Rough figures, taken from calculations and perturbed at random

We ran approximate HSE06 on Ca on the Hf sublattice with the Mg_Hf substitutional defect as its nearest neighbour in monoclinic HfO2 (remark: the host may rearrange around Ca_Hf–Mg_Hf(-2); Ca_Hf–Mg_Hf(-4) may not be converged) and found that its transition level above valence band (-2/-4) is 2.18 eV. When Hf on Al's site next to a vacancy of O in θ-Al2O3 is calculated with approximate HSE06, the transition level above valence band (+1/0) is 4.65 eV.